# Predictions of a model fitted to DFT for real and hypothetical materials (not first-principles results)

Sn₃Sb₂Te₂S₄ in R3̄m; ML-HSE06+D3; predicted energy band gap 0.3 eV
Pd₂B(010) [Pnnm] on TaB₂(101̄1) [P6/mmm]; ML-r2SCAN+rVV10 (remark: this method failed a lab check); interfacial work of separation 2.6 J m-2
alpha-Zr₂N₂S, S vacancy defect, in the growth regime where the defect forms most readily; ML-r2SCAN with HSE06 band edges (remark: further charges may be stable); formation energy ΔEf with the Fermi level at the center of the bandgap 0.7 eV
Mn₃O₂(BO₃) in Pbam; ML-r2SCAN+U; bulk modulus K 147 GPa
glassy LaOxNy (O:N = 57:43); ML-r2SCAN+rVV10 (remark: a learned potential made the glass); mass density 6.0 g cm⁻³
Ba(110) coating on Ta₂C(011̄1); ML-r2SCAN+rVV10 (remark: this method failed a lab check); interfacial work of separation 1.7 J m-2
AgAsOS in P2₁; ML-r²SCAN; conduction-band effective mass 0.9 m_e
GaNi₃(112) surface in I4/mmm; ML-r²SCAN; work function 4.8 eV